formula, theory, valence band step from the substrate to the film [eV]
"P4̄m2 Si₃Ge(112) [diamond structure (110)] on an Imma SiGa₃(010) substrate, fit 4", ML-r²SCAN+rVV10 with HSE06 band edges, 0.05
Fm-3m MgO(100) on Fd-3m ZnAl2O4(100), ML-r²SCAN+rVV10 with HSE06 band edges, 1.83